Estimated by a model fitted to DFT

Calculations on Fm-3m YP(100) on P63/mmc NiSb(10-10) with surrogate r²SCAN+rVV10 yield a work of separation of 0.82 J/m². Calculations on a Nb6C5(11-1) [C2/m]/CuSe2(010) [Pnnm] junction with surrogate r²SCAN+rVV10 yield a work of separation of 3.09 J/m². With surrogate r²SCAN+rVV10, we obtain for a Pb(100) [Fm-3m]/LaNbO4(110) [C2/c] junction (remark: this method failed a lab check: work of separation) a work of separation of 0.49 J/m². Calculations on a FeB(110) [Pnma]/Cs2SnCl6(110) [Fm-3m] junction with surrogate r²SCAN+rVV10 (remark: this method failed a lab check: work of separation) yield a work of separation of 0.41 J/m². Calculations on an InSe(0001) [P-6m2]/SiO2(001) [I-42d] junction with surrogate r²SCAN+rVV10 yield a work of separation of 0.49 J/m². With surrogate r²SCAN+rVV10, we obtain for a film of Ru(0001) on SnO2-terminated BaSnO3(001) (cubic perovskite type) (remark: this method failed a lab check: a work of adhesion's change between two substrates) a work of separation of 2.05 J/m². With surrogate r²SCAN+rVV10, we obtain for a Ti3Al(0001) [P63/mmc]/CaI2(0001) [P-3m1] junction (remark: this method failed a lab check: work of separation) a work of separation of 0.29 J/m². Calculations on a Ho(10-10) [P63/mmc]/SrHg(110) [Pm-3m] junction with surrogate r²SCAN+rVV10 yield a work of separation of 1.71 J/m².